Estimated by a model fitted to DFT

InGaO3 (0001) [P63/mmc] with a Zr3AlN (001) [Cmcm] overlayer
functional: ML-estimated r²SCAN+rVV10
remark: this method failed a lab check: work of separation
interfacial work of separation: 3.66 J m-2